Neural-network predictions for real and hypothetical materials

- LaBeIrIn3 (space group #51): ML-r²SCAN resistivity times mean free path along best axis 18 ×10⁻¹⁶ Ω m²
- K2Li14Hf3O14 (space group #71): ML-r2SCAN+SOC conduction spin splitting coefficient α 0.000 eV Å
- gold(001)/bismuth oxychloride (001) stack: ML-r2SCAN+rVV10 (remark: this method failed a lab check) work of adhesion (at most twice the metal's surface energy) 0.42 J/m²
- MnCoNi9Ir (space group R3m): ML-r²SCAN cohesive energy 4.8 eV/atom
- Mn2Pd4AlSn (space group #166): ML-r²SCAN interband ε2 (1.5 eV) 9
- copper(111)/sodium tantalate (001) stack: ML-r2SCAN+rVV10 spacing 1.9 Å
- BaMg6Ni2O9 (space group #198): ML-r²SCAN largest longitudinal g 16 mV m/N
- CsKIrC2 (space group #156): ML-r2SCAN shifted to the HSE06 gap efficiency of an ideal solar cell 0.5 μm thick by direct absorption 26 %